Machine-learning estimates, not calculations

ML-r²SCAN+rVV10 run on ScB2(10-11)/Ru2B3(10-10) junction finished: ideal work of separation (W_sep) = 3.8 J/m^2
ML-r²SCAN+rVV10 run on cubic TaN(100)/TiH2(112) junction finished: ideal work of separation (W_sep) = 2.67 J/m^2
ML-r²SCAN+rVV10 run on K(110)/LiGaO2(100) (β-NaFeO2 type) interface (remark: this method failed a lab check: a work of adhesion's change between two substrates) finished: separation work = 1.14 J/m^2
ML-r²SCAN+rVV10 run on RuO2(100)/TaNi2(001) junction finished: ideal work of separation (W_sep) = 2.92 J/m^2
ML-r²SCAN+rVV10 run on Pt(001) on Mo5Si3(101) (W5Si3 structure) (remark: this method has passed no lab check, and failed one on pairs that react) finished: separation work = 4.65 J/m^2
ML-r²SCAN+rVV10 run on CuAl2(101)/Co2MnGa(100) junction finished: ideal work of separation (W_sep) = 3.97 J/m^2
ML-r²SCAN+rVV10 run on NiSi2(110)/BiI3(01-12) junction (remark: this method failed a lab check: work of separation) finished: ideal work of separation (W_sep) = 0.45 J/m^2
ML-r²SCAN+rVV10 run on Pnnm NiSb2(010) on I-42d CuInS2(103) (remark: this method failed a lab check: work of separation) finished: ideal work of separation (W_sep) = 0.97 J/m^2
ML-r²SCAN+rVV10 run on ThTe(110)/AgScSe2(0001) junction (remark: this method failed a lab check: work of separation) finished: ideal work of separation (W_sep) = 1.23 J/m^2
ML-r²SCAN+rVV10 run on LaH2(111)/Ag2BaSnS4(100) junction (remark: this method failed a lab check: work of separation) finished: ideal work of separation (W_sep) = 1.66 J/m^2
ML-r²SCAN+rVV10 run on NbIr3(100)/Ba2ZrO4(001) junction (remark: this method failed a lab check: work of separation) finished: ideal work of separation (W_sep) = 1.43 J/m^2
ML-r²SCAN+rVV10 run on P-3m1 SrMg2N2(0001) on C2/m AlNbO4(001) finished: ideal work of separation (W_sep) = 1.08 J/m^2
ML-r²SCAN+rVV10 run on YH2(111)/Li3P(0001) junction (remark: this method failed a lab check: work of separation) finished: ideal work of separation (W_sep) = 0.86 J/m^2
ML-r²SCAN+rVV10 run on Ta(110)/NaF(001) (rock salt type) interface (remark: this method failed a lab check: a work of adhesion's change between two substrates) finished: separation work = 0.46 J/m^2
ML-r²SCAN+rVV10 run on Cmcm CaSO4(010) on P212121 Ag2GeO3(001) finished: ideal work of separation (W_sep) = 0.6 J/m^2
ML-r²SCAN+rVV10 run on Re(10-11)/HfS2(0001) junction (remark: this method failed a lab check: work of separation) finished: ideal work of separation (W_sep) = 1.34 J/m^2
ML-r²SCAN+rVV10 run on Fd-3m LaPt2(100) on Pm-3m PrCd(110) finished: ideal work of separation (W_sep) = 2.47 J/m^2
ML-r²SCAN+rVV10 run on hexagonal YSi2(10-10)/ZrTe(10-10) junction finished: ideal work of separation (W_sep) = 0.83 J/m^2
ML-r²SCAN+rVV10 run on Li(110)/BaMoO3(100) junction finished: ideal work of separation (W_sep) = 1.9 J/m^2
ML-r²SCAN+rVV10 run on Be(0001)/La2SiO5(100) (X1 oxyorthosilicate type) interface (remark: this method failed a lab check: a work of adhesion's change between two substrates) finished: separation work = 1.11 J/m^2
ML-r²SCAN+rVV10 run on Zr2Ni(110)/ScPt(111) junction finished: ideal work of separation (W_sep) = 3.37 J/m^2
ML-r²SCAN+rVV10 run on Li(110)/Ti-terminated CaTiO3(010) (orthorhombic perovskite type) interface (remark: this method failed a lab check: a work of adhesion's change between two substrates) finished: separation work = 1.91 J/m^2
ML-r²SCAN+rVV10 run on Fm-3m ScS(100) on P4/nmm BiOF(001) (remark: this method failed a lab check: work of separation) finished: ideal work of separation (W_sep) = 1.36 J/m^2
ML-r²SCAN+rVV10 run on P63/mmc Mg(10-10) on Pnma MoO3(100) (remark: this method failed a lab check: work of separation) finished: ideal work of separation (W_sep) = 3.2 J/m^2
ML-r²SCAN+rVV10 run on Ca(001)/Sc-terminated ScB2(11−21) (aluminium diboride type) interface (remark: this method has passed no lab check, and failed one on pairs that react) finished: separation work = 1.33 J/m^2
ML-r²SCAN+rVV10 run on WTe2(001)/KBr(110) junction (remark: this method failed a lab check: work of separation) finished: ideal work of separation (W_sep) = 0.22 J/m^2
ML-r²SCAN+rVV10 run on CuZn(110)/HfO2(101) (tetragonal zirconia structure) interface (remark: this method failed a lab check: a work of adhesion's change between two substrates) finished: separation work = 0.73 J/m^2
ML-r²SCAN+rVV10 run on YRh2(110)/V3S(110) junction finished: ideal work of separation (W_sep) = 3.52 J/m^2
ML-r²SCAN+rVV10 run on TiB2(10-12)/Cu(111) junction finished: ideal work of separation (W_sep) = 3.29 J/m^2
ML-r²SCAN+rVV10 run on TiW(111) [bcc (111)]/YNi2(111) junction finished: ideal work of separation (W_sep) = 3.87 J/m^2
ML-r²SCAN+rVV10 run on Ba3SnO(100)/CaGeN2(100) junction (remark: this method failed a lab check: work of separation) finished: ideal work of separation (W_sep) = 2.02 J/m^2
ML-r²SCAN+rVV10 run on Fd-3m ZrW2(100) on Fd-3m Si(100) (remark: this method failed a lab check: work of separation) finished: ideal work of separation (W_sep) = 4.57 J/m^2